Crystal  Theory  Remark  Result
a-Si0.53Sr0.35Y0.12O1.196N0.263  ML-r2SCAN meta-GGA  a learned potential made the glass  formation energy -2.85 eV atom⁻¹
amorphous Ga0.9Dy0.1O1.5 on GaN  ML-r²SCAN with hybrid band edges  a learned potential made the glass; this method failed a lab check; 4f levels left out  ΔEc (Ga0.9Dy0.1O1.5 relative to GaN) 0.51 eV